Machine-learning estimates, not calculations

formula; symmetry; system; theory; remark; result
β-Si3N4; P63/m; indium in place of one silicon atom next to an oxygen atom at an interstitial site; ML-predicted HSE06; shallow levels aren't counted; transition level above valence band (+1/0) 0.15 eV
diamond; -; complex of Pt substituting for C and a Cu atom at an interstitial site; ML-predicted HSE06; shallow levels aren't counted; transition level above valence band (-1/-2) 5.26 eV
bixbyite In2O3; -; Mo on the In sublattice in the first coordination shell of Y at a site normally held by In; ML-estimated HSE06; -; binding energy (positive if they attract) (Mo_In(+3) + Y_In(0) → Mo_In–Y_In(+3)) 0.11 eV
SiC; F-43m; iron hopping via vacancies, 3C, on Si's site, paired with a vacancy of Si, charge 0; estimated r2SCAN; -; hopping barrier for long-range diffusion 5.15 eV
zinc-blende GaAs; F-43m; Si on As's site next to interstitial F; surrogate HSE06; shallow levels aren't counted; ε(0/-2) referenced to the valence band edge 0.81 eV
diamond cubic Si; -; Te on Si's site next to interstitial Li; ML-estimated HSE06; -; binding energy for E_F pinned at mid-gap -0.17 eV
baddeleyite-type HfO2; -; hafnium interstitial paired with an extra, interstitial sodium atom; surrogate HSE06; shallow levels aren't counted; ε(+2/+1) referenced to the valence band edge 4.46 eV
bulk hexagonal BN; -; Sr on B's site next to W on B's site; ML-predicted HSE06; -; binding energy evaluated at the conduction band's bottom 0.59 eV
InGaZnO4; P2/m; Ca on Zn's site next to La on Ga's site, an ordered alloy; ML-estimated HSE06; shallow levels aren't counted; transition level for +2/+1 relative to the VBM 0.03 eV
wurtzite ZnO; -; H_i-Zn_i pair; estimated HSE06; -; binding energy of the pair in charge state +3 -0.88 eV
rhombohedral LaAlO3; -; P occupying one Al site with the V_Al defect as its nearest neighbour; ML-predicted HSE06; -; energy gain upon P_Al(+2) + v_Al(-3) → P_Al–v_Al(-1) 1.08 eV
α-quartz SiO2; -; Sc_Si-K_i pair; surrogate HSE06; -; binding energy (positive if they attract) (Sc_Si(-1) + K_i(-1) → Sc_Si–K_i(-2)) -0.11 eV
germanium; -; Ni at a site normally held by Ge with one Ni atom in place of a host Ge atom as its nearest neighbour; ML-HSE06; -; equilibrium binding energy at the valence band's top 0.65 eV
zinc-blende InP; -; complex of a B atom occupying an In site and P on the In site; estimated HSE06; -; binding energy for all-neutral constituents 0.22 eV
tetragonal ZrO2; -; interstitial Sn atom [+2]; estimated r2SCAN; -; diffusion barrier 1.8 eV
zinc-blende GaSb; -; Lu on Ga's site next to a vacancy of Sb; estimated HSE06; shallow levels aren't counted; transition level above valence band (+1/-1) 0.33 eV